Values estimated by a neural network for materials that may not exist (not first-principles results).

ML-r2SCAN shifted to the HSE06 gap run on CsVP2O7 in C2 finished: Δn(589 nm) = 0.05
ML-r2SCAN shifted to the HSE06 gap run on Na2CaP2O7 in P42/mnm finished: Δn(589 nm) = 0.008
ML-r2SCAN shifted to the HSE06 gap run on orthorhombic Am5Sc2Al3O15 in Pnma, orthorhombic finished: Δn(589 nm) = 0.09
an ML model of an independent-particle absorption spectrum (r2SCAN, shifted to HSE06's gap) run on monoclinic La2Hf3N6 in C2/m, monoclinic finished: Δn(589 nm) = 0.3
ML-r2SCAN+rVV10 shifted to the HSE06 gap run on C10H11IO3 in Cc finished: Δn(589 nm) = 0.21
ML-r2SCAN+rVV10 shifted to the HSE06 gap run on monoclinic Ba3AlAs3 in P21/c, monoclinic finished: Δn(589 nm) = 0.3
ML-r2SCAN+rVV10 shifted to the HSE06 gap run on monoclinic CsNaLa2Br8 in P2/m, monoclinic finished: Δn(589 nm) = 0.06
ML-r2SCAN+rVV10 shifted to the HSE06 gap run on monoclinic Y2SnTe4 in C2/m, monoclinic finished: Δn(589 nm) = 0.7
ML-r2SCAN+rVV10 shifted to the HSE06 gap run on F32H26N2 in P-1 finished: Δn(589 nm) = 0.017
ML-r2SCAN shifted to the HSE06 gap run on rhombohedral Y3IrSe6 in R-3, rhombohedral finished: Δn(589 nm) = 0.16
ML-r2SCAN shifted to the HSE06 gap run on triclinic La14MoO24 in P1, triclinic finished: Δn(589 nm) = 0.013
ML-r2SCAN+rVV10 shifted to the HSE06 gap run on RbPrCdSe3 in Cmcm finished: Δn(589 nm) = 0.16
ML-r2SCAN shifted to the HSE06 gap run on monoclinic Sr2BiIO6 in C2/m, monoclinic finished: Δn(589 nm) = 0.07
ML-r2SCAN+rVV10 shifted to the HSE06 gap run on C12H17N3O2P in Pc finished: Δn(589 nm) = 0.3
ML-r2SCAN shifted to the HSE06 gap run on triclinic NbPO4 in P-1, triclinic finished: Δn(589 nm) = 0.6
ML-r2SCAN+rVV10 shifted to the HSE06 gap run on monoclinic Nb8AgGe7Sb7O38 in P21, monoclinic finished: Δn(589 nm) = 0.13